A machine-learned model estimated all of the following values to approximate the stated functional; they are not calculations or measurements. Some random noise has been added.

Estimated interfacial segregation energy (energy at the preferred interface site, taking the semiconductor interior as zero) for In occupying one Si site located at the Si(001)/TiB boundary (remark: an idealized interface) (surrogate r2SCAN): -1.16 eV.
With exchange and correlation described by surrogate r2SCAN, the segregation energy per atom (most stable interface position minus a position inside the semiconductor) for the TaC/SiGe(110) interface with one Hf atom in an interstitial position (remark: an idealized interface) is about -3.54 eV.
As for Ca5Si3 on Ge(001) with an interstitial Zr atom at the interface (remark: an idealized interface), the best-site segregation energy (interface minus semiconductor interior) with surrogate r2SCAN comes out at -2.31 eV.
What does surrogate r2SCAN give for the dopant segregation energy (best interface site relative to the semiconductor interior, negative if the interface is preferred) of substitutional Sb on the Si site located at the SiGe(110)/Ni (fcc) boundary (remark: an idealized interface)? -1.13 eV.
We report the surrogate r2SCAN segregation energy (final minus initial energy as the dopant leaves the semiconductor interior for the best interface site) for one Al atom in place of a host Si atom sitting between the PtIn2 film and the Si(111) surface (remark: an idealized interface) as -1.5 eV.
As for the C_i defect in the interfacial region of amorphous Al0.6Si0.4O1.7/Si(001) (remark: an idealized interface; a learned potential made the glass), the best-site segregation energy with surrogate r2SCAN comes out at -1.8 eV.
Next is Al substituting for Si at the interface between Nb and SiGe(001) (remark: an idealized interface), where surrogate r2SCAN puts the solute segregation energy (energy with the dopant at its preferred interface site less that with it in the semiconductor) at -0.8 eV.
Checked the surrogate r2SCAN solute segregation energy (energy with the dopant at its preferred interface site less that with it in the semiconductor) for Bi on a host lattice site at the interface that Ge(111) forms with YPt3 (remark: an idealized interface) and got -1.5 eV.
